Q: What does ML-r2SCAN with hybrid band edges give for amorphous B2Ba2O5 on top of WSe2 monolayer (remark: a learned potential made the glass; this method failed a lab check)?
A: The electron barrier is 2.97 eV.

Task: estimate the ML-r²SCAN result for an amorphous SiO2/HfO2 gate stack with 75% Tc–25% W oxide dipole layer (remark: a learned potential made the glass; this method failed a lab check; the HfO2 is largely crystalline).
Answer: threshold shift -0.196 V

Task: estimate the ML-r²SCAN result for BaIn5Sn2 (Immm).
Answer: estimated band gap 0.00 eV

Task: estimate the ML-r²SCAN result for Mo3NbHf2N6 (C2/m).
Answer: formation energy -1.05 eV/atom